Properties predicted by machine learning:

We ran ML-r2SCAN+rVV10 on tetragonal SiAs2S5 in P-421m and found that its hole eff. mass is 1.75 m0.
When a-Hf0.6Ta0.4O2.2/4H-SiC is calculated with ML-r2SCAN with hybrid band edges (remark: a learned potential made the glass; this method failed a lab check), the conduction band offset (CBO, Hf0.6Ta0.4O2.2 minus 4H-SiC) is 0.58 eV.
When tetragonal PtIrIn in P42/mmc is calculated with ML-r2SCAN meta-GGA, the plasma energy ħω_p is 5.06 eV.
When tungsten mononitride (0001) deposited on monoclinic hafnium oxide (11-1), lattice match 2 is calculated with ML-r2SCAN+rVV10 with HSE06 band edges (remark: this method failed a lab check), the n-type SBH is 1.75 eV.